Cu2SiSe3 (010) (Cc)/AgI (110) (F-43m) interface by ML-r2SCAN+rVV10 => interface dipole potential step ΔV 0.13 eV